Surrogate-model predictions

R-3 CaPdF6(01-12) on a Pnma SrZnO2(001) substrate was studied in ML-r2SCAN+rVV10, where its work of separation W_sep equals 1.3 J m-2.

I4/mcm Mo2B(211) on P63/mmc PdTe(0001) was studied in ML-r2SCAN+rVV10, where its work of separation W_sep equals 3.4 J m-2.

Pm-3m ZrRu(111) on a Fm-3m LiF(100) substrate was studied in ML-r2SCAN+rVV10 (remark: this method failed a lab check: work of separation), where its work of separation W_sep equals 0.6 J m-2.

P63/mmc Ti2GaN(0001) on Fm-3m Al(110) was studied in ML-r2SCAN+rVV10, where its work of separation W_sep equals 3.7 J m-2.

Within ML-r2SCAN+rVV10, R3m InSe(0001) on a P4/nmm PrOI(001) substrate is found to have a work of separation W_sep of 0.2 J m-2.

Within ML-r2SCAN+rVV10, Pmmn CuTe(001) on a Pm-3m MgPd(100) substrate is found to have a work of separation W_sep of 1.3 J m-2.

P4/nmm PrSF(001) on a P6_3/mmc MoSe2(0001) substrate was studied in ML-r2SCAN+rVV10, where its work of separation W_sep equals 0.3 J m-2.

the Ir(111)/MoN(0001) interface was studied in ML-r2SCAN+rVV10 (remark: this method has passed no lab check, and failed one on pairs that react), where its work of separation W_sep equals 3.3 J m-2.

Pm-3m HoRh(111) on a Pbcm PbO(100) substrate was studied in ML-r2SCAN+rVV10 (remark: this method failed a lab check: work of separation), where its work of separation W_sep equals 1.2 J m-2.

Within ML-r2SCAN+rVV10, R-3m PdCoO2(01-15) on a R-3 MgPdF6(01-12) substrate (remark: this method failed a lab check: work of separation) is found to have a work of separation W_sep of 1.5 J m-2.

Within ML-r2SCAN+rVV10, K(110) on Ti-ended PbTiO3(100) (tetragonal perovskite structure) (remark: this method failed a lab check: a work of adhesion's change between two substrates) is found to have a work of separation W_sep of 1.1 J m-2.

the Bi(0001)/Li2CO3(001) interface was studied in ML-r2SCAN+rVV10 (remark: this method failed a lab check: a work of adhesion's change between two substrates), where its work of separation W_sep equals 0.3 J m-2.